# Estimates from a network trained on simulations (not simulated directly)

With ML-r2SCAN+rVV10, we obtain for non-crystalline Si18.7Al14.7Y6.4O42.1N18 (remark: a learned potential made the glass) a density of 3.32 g/cm³.